compound	functional	remark	work of separation [J/m²]
trigonal BaSb$_{2}$O$_{6}$(10$\bar{1}$2) on orthorhombic RuSb$_{2}$(010), lattice match 3	ML-r²SCAN+rVV10	this method failed a lab check	0.9